# Neural-network predictions for real and hypothetical materials (not first-principles results)

CaZr4Rh [P4/mmm] by ML-r2SCAN -> θ_Debye 280 K